Surrogate-model predictions

{"compound": "wurtzite AlN", "space_group": "P63mc", "system": "Se on N's site next to interstitial Mn", "method": "ML-predicted HSE", "binding energy (positive if they attract) (Se_N(+1) + Mn_i(0) → Se_N–Mn_i(+1)) [eV]": 0.2}
{"compound": "tetragonal SrTiO3", "space_group": "I4/mcm", "system": "C on O's site next to Sn on Sr's site", "method": "ML-predicted HSE", "binding energy (positive if they attract) (Fermi level at mid-gap) [eV]": 0.57}
{"compound": "rhombohedral LiTaO3", "space_group": "R3c", "system": "In_i migration, q = +3", "method": "surrogate r²SCAN", "migration barrier [eV]": 2.34}
{"compound": "alpha-quartz SiO2", "space_group": "P3_221", "system": "defect pair of a substitutional antimony impurity at the silicon site and a substitutional germanium impurity at the silicon site", "method": "ML-predicted HSE", "binding energy (positive if they attract) (between neutral defects) [eV]": 0.09}
{"compound": "3C-SiC", "space_group": "F-43m", "system": "interstitial vanadium diffusion, q = +3", "method": "surrogate r²SCAN", "migration barrier [eV]": 3.16}
{"compound": "α-GaN", "system": "defect pair of a substitutional zinc impurity at the gallium site and a substitutional manganese impurity at the gallium site", "method": "ML-estimated HSE", "binding energy (positive if they attract) (Fermi level at mid-gap) [eV]": 0.2}
{"compound": "monoclinic ZrO2", "space_group": "P2_1/c", "system": "defect pair of a substitutional barium impurity at the zirconium site and a substitutional arsenic impurity at the zirconium site", "method": "ML-estimated HSE", "binding energy (positive if they attract) (Fermi level at the conduction band's bottom) [eV]": -0.58}
{"compound": "hexagonal La2O3", "space_group": "P-3m1", "system": "Si_i migration, q = +2", "method": "estimated HSE", "migration barrier [eV]": 1.51}
{"compound": "zinc-blende GaP", "space_group": "F-43m", "system": "defect pair of a substitutional lanthanum impurity at the gallium site and a substitutional copper impurity at the gallium site", "method": "ML-predicted HSE", "binding energy (positive if they attract) (Cu_Ga(-2) + La_Ga(0) → Cu_Ga–La_Ga(-2)) [eV]": 0.15}
{"compound": "rhombohedral LaAlO3", "system": "defect pair of a substitutional magnesium impurity at the lanthanum site and a substitutional iron impurity at the aluminum site", "method": "surrogate HSE", "binding energy (positive if they attract) (Fermi level at mid-gap) [eV]": 0.18}
{"compound": "beta-Ga2O3", "space_group": "C2/m", "system": "defect pair of a gallium interstitial and a cobalt interstitial defect", "method": "surrogate HSE", "binding energy (positive if they attract) (Co_i(+2) + Ga_i(+3) → Co_i–Ga_i(+5)) [eV]": -1.63}
{"compound": "monoclinic HfO2", "system": "defect pair of a beryllium interstitial defect and a substitutional molybdenum impurity at the hafnium site", "method": "ML-HSE", "binding energy (positive if they attract) (between neutral defects) [eV]": 0.55}
{"compound": "alpha-Al2O3", "system": "defect pair of a chlorine interstitial defect and a substitutional manganese impurity at the aluminum site", "method": "ML-predicted HSE", "remark": "shallow levels aren't counted", "transition level above valence band (+2/+1) [eV]": 1.5}
{"compound": "tungstenite (WS2)", "space_group": "P6_3/mmc", "system": "defect pair of a substitutional magnesium impurity at the tungsten site and a substitutional chlorine impurity at the sulfur site", "method": "estimated HSE", "remark": "shallow levels aren't counted", "transition level below conduction band (-1/-2) [eV]": 0.9}
{"compound": "zinc-blende ZnSe", "space_group": "F-43m", "system": "defect pair of a substitutional silicon impurity at the selenium site and a substitutional lithium impurity at the zinc site", "method": "ML-predicted HSE", "remark": "shallow levels aren't counted", "transition level above valence band (+1/-1) [eV]": 0.69}
{"compound": "fcc Al", "space_group": "Fm-3m", "system": "migration of the Be_Al–Va_Al pair", "method": "estimated r²SCAN", "migration barrier [eV]": 1.17}
{"compound": "cubic diamond (C)", "system": "defect pair of a nickel interstitial defect and a substitutional platinum impurity", "method": "estimated HSE", "binding energy (positive if they attract) (Pt_C(0) + Ni_i(0) → Pt_C–Ni_i(0)) [eV]": 2.57}
{"compound": "zircon-type HfSiO4", "system": "defect pair of silicon on the hafnium site and a substitutional gallium impurity at the hafnium site", "method": "ML-estimated HSE", "remark": "shallow levels aren't counted", "transition level above valence band (0/-1) [eV]": 1.08}
{"compound": "B4 ZnO", "system": "defect pair of a substitutional copper impurity at the zinc site and a substitutional carbon impurity at the zinc site", "method": "ML-predicted HSE", "binding energy (positive if they attract) (Fermi level at the conduction band's bottom) [eV]": 0.8}
{"compound": "bixbyite In2O3", "space_group": "Ia-3", "system": "Mo_i migration, q = +1", "method": "surrogate HSE", "migration barrier [eV]": 1.54}
{"compound": "ZrSiO4", "space_group": "I4_1/amd", "system": "defect pair of a substitutional cadmium impurity at the silicon site and a substitutional aluminum impurity at the silicon site", "method": "surrogate HSE", "remark": "shallow levels aren't counted", "transition level below conduction band (-1/-2) [eV]": 4.75}
{"compound": "CaF2", "space_group": "Fm-3m", "system": "Ge migration by the vacancy mechanism, fluorite-type, on Ca's site, paired with a vacancy of Ca, charge 0", "method": "ML-estimated HSE", "migration barrier [eV]": 1.91}
{"compound": "argutite (GeO2)", "system": "defect pair of a hydrogen interstitial defect and a substitutional chlorine impurity at the oxygen site", "method": "surrogate HSE", "binding energy (positive if they attract) (Cl_O(+1) + H_i(+1) + 2 e⁻ → Cl_O–H_i(0)) [eV]": -0.11}
{"compound": "β-Si3N4", "space_group": "P6_3/m", "system": "defect pair of a vacant nitrogen site and a substitutional beryllium impurity at the silicon site", "method": "ML-predicted HSE", "binding energy (positive if they attract) (Fermi level at mid-gap) [eV]": 3.04}